CuZn(110) on CaWO4(112) (scheelite structure) by ML-r²SCAN+rVV10 (remark: this method failed a lab check) -> work of separation 0.54 J/m²
aluminum(111) coating on sodium tantalate (120) (orthorhombic perovskite type) by ML-r²SCAN+rVV10 (remark: this method failed a lab check) -> work of separation 0.82 J/m²
rhenium(0001) coating on tantalum pentoxide (111) (B-type pentoxide type) by ML-r²SCAN+rVV10 (remark: this method failed a lab check) -> work of separation 1.50 J/m²
Na(110) on MoN(10−11) (δ-MoN structure) by ML-r²SCAN+rVV10 (remark: this method failed a lab check) -> work of separation 1.36 J/m²